- rhombohedral TlCr(CO₃)₂ (R-3): ML-r²SCAN+U effective mass of electrons 3.0 mₑ
- Bi₂Te₃ monolayer supported on Pd(110): ML-r²SCAN+rVV10 with HSE06 band edges (remark: this method failed a lab check) n-type Schottky barrier -0.34 eV
- Ti2ZnCu8Si8 (I4/mmm): ML-r2SCAN meta-GGA intrinsic resistivity at 300 K 23.1 μΩ-cm
- In₀.₅₆₂₅Al₀.₂₅Ga₀.₁₈₇₅As/CdS grown on InP(001): ML-HSE06 with spin–orbit coupling (remark: this method failed a lab check) conduction band offset E_c(CdS) − E_c(In₀.₅₆₂₅Al₀.₂₅Ga₀.₁₈₇₅As) -0.18 eV